Machine-learning estimates, not calculations

| Compound | Space group | Case | Method | Remark | Transition level below conduction band (+1/0) [eV] |
|---|---|---|---|---|---|
| wurtzite GaN | P63mc | complex formed by Ta at the Ga position and interstitial Cl (Ta_Ga–Cl_i) | ML-HSE06 | shallow levels aren't counted | 0.54 |